| crystal | space group | functional | ρ_0λ product [×10⁻¹⁶ Ω m²] |
|---|---|---|---|
| MgNiGa5 | P4/mmm | ML-DFT-r2SCAN | 10.1 |
| Ge2Ti3Y2 | C2/m | ML-DFT-r2SCAN | 40.1 |